Zr5Ge4 (P63/mcm, No. 193), (10-10) facet; ML-r²SCAN; surface formation energy: 1.70 J m⁻²
VTcN4H4 (P63mc, No. 186); ML-r2SCAN+rVV10; predicted band gap: 0.78 eV
YIn5As6 (C2/m, No. 12); ML-r²SCAN; enthalpy of formation: -0.43 eV atom⁻¹
SrCoRhSi2 (P2/m, No. 10); ML-r²SCAN; G: 67 GPa